crystal; theory; remark; W_sep [J m-2]
Im-3m Nb(110) on C2/c Y2SiO5(10-1); ML-r2SCAN+rVV10; this method failed a lab check; 1.5
NiSi(111) on a BaS(100) substrate; ML-r2SCAN+rVV10; this method failed a lab check; 1.1
BeO(10-10) on a Bi2Se3(0001) substrate; ML-r2SCAN+rVV10; this method failed a lab check; 0.3
Na(110) on a Cu2CdGeS4(110) substrate; ML-r2SCAN+rVV10; this method failed a lab check; 0.9
Mg3Sb2(10-11) on a Cu3NbSe4(110) substrate, lattice match 2; ML-r2SCAN+rVV10; this method failed a lab check; 0.8
LiZnN(100) on a cubic C(100) substrate; ML-r2SCAN+rVV10; this method failed a lab check; 3.6
I-42d CuInS2(101) on P63/m LaBr3(10-10); ML-r2SCAN+rVV10; this method failed a lab check; 0.3
AlB2-type YSi2(10-11) on a Ca4Sb2O(001) substrate; ML-r2SCAN+rVV10; this method failed a lab check; 0.8
NiSi3P4(102) on a TiH2(101) substrate; ML-r2SCAN+rVV10; this method failed a lab check; 1.6
NiSb(0001) on a Rb2Se(111) substrate; ML-r2SCAN+rVV10; this method failed a lab check; 0.8
K2Se3(100) on a LaYO3(100) substrate; ML-r2SCAN+rVV10; this method failed a lab check; 0.7
Pnma Ni2Ge(001) on I41/amd SrCu2O2(100); ML-r2SCAN+rVV10; this method failed a lab check; 1.9
LaRh2(111) on a hexagonal BN(0001) substrate; ML-r2SCAN+rVV10; this method failed a lab check; 0.6
TiN(100) on a Ta3S2(010) substrate; ML-r2SCAN+rVV10; this method failed a lab check; 0.8
IrO2(110) on a trigonal SiO2(10-11) substrate, lattice match 2; ML-r2SCAN+rVV10; this method failed a lab check; 2.4
PdS2(001) on an InGaSb2(100) [zincblende (110)] substrate; ML-r2SCAN+rVV10; this method failed a lab check; 0.3